| Crystal | Symmetry | Case | Method | Remark | Result |
|---|---|---|---|---|---|
| monoclinic NaPbB5O9 | P2_1/c | Tl on the Pb site (Tl(Pb)) | ML-HSE | further charges may be stable | transition level above valence band (0/-1) 1.9 eV |
| P-3m1 Ti2O(10-10) on P-3m1 MgI2(0001) | - | - | ML-r2SCAN+rVV10 with HSE06 band edges | this method failed a lab check | electron barrier 0.4 eV |
| triclinic Y6MgO4(AsO4)4 | P-1 | - | ML-r²SCAN | - | shear modulus 56 GPa |
| YPt2 on 4H-SiC(000-1) | - | - | ML-r²SCAN | - | interface energy 1.1 J/m² |
| Mn6Al2B | Fm-3m | - | ML-r²SCAN | - | formation energy -0.2 eV/atom |
| LaBr2 | P63/mmc | - | ML-r²SCAN | - | electronic permittivity 6.0 |
| CuCaSe4 in bilayer form | - | - | ML-r2SCAN+rVV10 | this method failed a lab check | work of separation 0.38 J/m² |
| rhombohedral Sc6Bi17Cl3O33 | R3m | - | ML-r2SCAN+rVV10 | - | hole mass 4 m_e |
| orthorhombic AlGaN2 (010) [wurtzite (10-10)] with a fcc Co (110) overlayer | - | - | ML-r2SCAN+rVV10 with HSE06 band edges | this method failed a lab check | electron barrier 2.1 eV |
| amorphous 88.3HfO2·10.2MgO·1.5La2O3 | - | - | ML-r²SCAN | a learned potential made the glass | static dielectric constant 19 |
| triclinic C12H15NOS | P-1 | - | ML-r2SCAN+rVV10 | - | hole mass 9 m_e |
| orthorhombic Rb2HfI2Br4 | F222 | - | ML-HSE | - | estimated band gap 3.7 eV |